Q: What does ML-DFT (r2SCAN) give for amorphous Si₀.₈₅Y₀.₁₅O₁.₀₂N₀.₆ (remark: a learned potential made the glass)?
A: The formation energy is -2.26 eV/atom.

Q: What does ML-r2SCAN with HSE06's shift give for amorphous As22Ga45Si11Se22 (remark: a learned potential made the glass; this method failed a lab check)?
A: The estimated Tauc gap is 1.13 eV.